# Estimates from a network trained on simulations for materials that may not exist (not simulated directly)

## Y2PdSn6(11-20) surface (P-3m1)
ML-r²SCAN results
work function: 4.10 eV